Formula	Space group	System	Theory	Remark	Result
a-Ge42Se40As18	-	-	ML-r²SCAN+D3	a learned potential made the glass	estimated band gap excluding tail states 1.35 eV
Li3Cu9Te2	P-3, #147	neutral lithium vacancy, Li-rich	ML-r2SCAN	-	E_f 1.19 eV
strontium hafnate (001) (orthorhombic perovskite structure) covered by cadmium (0001)	-	-	ML-r²SCAN+rVV10	this method failed a lab check	reversible work per unit area to separate the interface into two free surfaces 0.68 J/m^2
hafnium tetrachloride	Cmmm, #65	-	ML-r²SCAN+rVV10 and HSE06	-	low-frequency dielectric constant 6.20